# Surrogate-model predictions for possibly hypothetical materials (not calculations)

ML-r2SCAN+rVV10 predicts that orthorhombic Sr₄Tb₂Te₉Pb₂ (C222₁) has an energy spacing of the two uppermost valence bands of 0.122 eV.
ML-r2SCAN+rVV10 predicts that Fr2KMgInCl8 (C2) has an energy spacing of the two uppermost valence bands of 0.008 eV.
ML-r2SCAN predicts that hexagonal Ca₃AsBO₃ (P6₃/mmc) has an energy spacing of the two uppermost valence bands of 0.000 eV.
ML-r2SCAN gives rhombohedral Pb₂Sr₄SO₂F₆ (R3m) an energy spacing of the two uppermost valence bands of 0.188 eV.